Surrogate-model predictions

WSi₂(001) (I4/mmm) on a VN(100) (Fm3̄m) substrate / ML-predicted r²SCAN+rVV10 / work of interfacial separation 2 J m-2
Ba₂TiO₄(101̄) (P2₁/c) on a GaSb(110) (F4̄3m) substrate / ML-predicted r²SCAN+rVV10 / work of interfacial separation 1 J m-2
Ta(110) (Im3̄m) on a HoRh(111) (Pm3̄m) substrate / ML-predicted r²SCAN+rVV10 / work of interfacial separation 4 J m-2
Hf(0001) on top of monoclinic tungsten trioxide-type WO₃(1̄01) / ML-predicted r²SCAN+rVV10 (remark: this method failed a lab check: a work of adhesion's change between two substrates) / work of separation (WoS) 2.4 J m-2
Mo₂GaC(0001) (P6₃/mmc) on a Rh₂P(100) (Fm3̄m) substrate / ML-predicted r²SCAN+rVV10 / work of interfacial separation 5.5 J m-2
Ni₃Ge(100) (Pm3̄m) on a NdB₃O₆(101̄) (C2/c) substrate / ML-predicted r²SCAN+rVV10 (remark: this method failed a lab check: work of separation) / work of interfacial separation 1.2 J m-2
Li(110) on top of Ta-ended TaN(0001) (tungsten carbide type) / ML-predicted r²SCAN+rVV10 (remark: this method has passed no lab check, and failed one on pairs that react) / work of separation (WoS) 2.7 J m-2
Ti₂AlC(0001) (P6₃/mmc) on a CoPt(001) (P4/mmm) substrate / ML-predicted r²SCAN+rVV10 / work of interfacial separation 5.4 J m-2
AlSb(110) (F4̄3m) on a RuTe₂(110) (Pa3̄) substrate / ML-predicted r²SCAN+rVV10 / work of interfacial separation 1.2 J m-2
RuSb₂(010) (Pnnm) on an InAs(110) (F4̄3m) substrate / ML-predicted r²SCAN+rVV10 / work of interfacial separation 1.2 J m-2
ZrW₂(110) (Fd3̄m) on an Ir₂Si(001) (Pnma) substrate / ML-predicted r²SCAN+rVV10 / work of interfacial separation 5.8 J m-2
GaP(110) (F4̄3m) on a HgCdTe₂(112) (P4̄m2) [zincblende (110)] substrate / ML-predicted r²SCAN+rVV10 / work of interfacial separation 0.6 J m-2
Pbam Ru5Si3(010) on Fm-3m CeO2(110) / ML-predicted r²SCAN+rVV10 (remark: this method failed a lab check: work of separation) / work of interfacial separation 2.8 J m-2
Pn-3m Cu2O(110) on I4/mmm Ba2ZrO4(001) / ML-predicted r²SCAN+rVV10 / work of interfacial separation 1.7 J m-2
Ni(111) on TiO2(100) (rutile structure) / ML-predicted r²SCAN+rVV10 (remark: this method failed a lab check: a work of adhesion's change between two substrates) / work of separation (WoS) 1 J m-2
I4/mcm Ta2B(101) on I4/mmm Gd2BiO2(103) / ML-predicted r²SCAN+rVV10 / work of interfacial separation 2.7 J m-2
P63/mmc Pm(0001) on C2/m As2Te3(001) / ML-predicted r²SCAN+rVV10 (remark: this method failed a lab check: work of separation) / work of interfacial separation 2.6 J m-2
R-3m PdCoO2(01-15) on P-62m CaAgAs(10-10) / ML-predicted r²SCAN+rVV10 (remark: this method failed a lab check: work of separation) / work of interfacial separation 2.5 J m-2
MgB₂(101̄1) (P6/mmm) on a Na(110) (Im3̄m) substrate / ML-predicted r²SCAN+rVV10 / work of interfacial separation 1.1 J m-2
PdSb₂(111) (Pa3̄) on a PtS₂(0001) (P3̄m1) substrate / ML-predicted r²SCAN+rVV10 (remark: this method failed a lab check: work of separation) / work of interfacial separation 0.9 J m-2
Ir(001) on top of lithium niobate-type LiTaO₃(112̄0) / ML-predicted r²SCAN+rVV10 (remark: this method failed a lab check: a work of adhesion's change between two substrates) / work of separation (WoS) 1.7 J m-2
OsAl₂(001) (I4/mmm) on a PtS₂(0001) (P3̄m1) substrate / ML-predicted r²SCAN+rVV10 / work of interfacial separation 1.6 J m-2
Cmcm SrSn(001) on Fddd RuAl2(111) / ML-predicted r²SCAN+rVV10 (remark: this method failed a lab check: work of separation) / work of interfacial separation 1.6 J m-2
SrSn₂As₂(0001) (R3̄m) on a Bi₂Ru₂O₇(111) (Fd3̄m) substrate / ML-predicted r²SCAN+rVV10 / work of interfacial separation 1 J m-2
Pnma SrHfO3(010) on Ibam SiSe2(010) / ML-predicted r²SCAN+rVV10 / work of interfacial separation 0.4 J m-2
SrGa₄(103) (I4/mmm) on a CuI(100) (F4̄3m) substrate / ML-predicted r²SCAN+rVV10 (remark: this method failed a lab check: work of separation) / work of interfacial separation 0.7 J m-2
CuInO₂(112̄0) (R3̄m) on a SrZrO₃(010) (Pnma) substrate / ML-predicted r²SCAN+rVV10 / work of interfacial separation 1.4 J m-2
ScPdSb(110) (F4̄3m) on a GeF₂(011) (P2₁2₁2₁) substrate / ML-predicted r²SCAN+rVV10 / work of interfacial separation 1.1 J m-2
Pt(111) (Fm3̄m) on a Sr₃Sn₂O₇(100) (Cmcm) substrate / ML-predicted r²SCAN+rVV10 (remark: this method failed a lab check: work of separation) / work of interfacial separation 1.1 J m-2
Pt₂Si(112) (I4/mmm) on a Bi₂O₂Se(112) (I4/mmm) substrate / ML-predicted r²SCAN+rVV10 (remark: this method failed a lab check: work of separation) / work of interfacial separation 1.1 J m-2
CoPt(101) (P4/mmm) on a MgB₉N(101̄1) (R3̄m) substrate / ML-predicted r²SCAN+rVV10 (remark: this method failed a lab check: work of separation) / work of interfacial separation 3.6 J m-2
MoP(101̄1) (P6̄m2) on a PdCoO₂(011̄2) (R3̄m) substrate / ML-predicted r²SCAN+rVV10 / work of interfacial separation 2.5 J m-2